At the ML-r2SCAN+U+rVV10 level, Cs₅K₅Mn₃Cd₂I₂₀ in P4̄m2 shows an electron band mass of 0.47 m_e.
At the ML-r2SCAN+rVV10 level, B₁₂H₂₈N₆NiS₂ in P1̄ shows an electron band mass of 15.5 m_e.
At the ML-r2SCAN+rVV10 level, NaSrAsS4 in Ama2 shows an electron band mass of 0.74 m_e.
According to ML-r2SCAN+rVV10, Sr₃As₄I₂N₆O₂₇ in I4̄3m has an electron band mass of 5.7 m_e.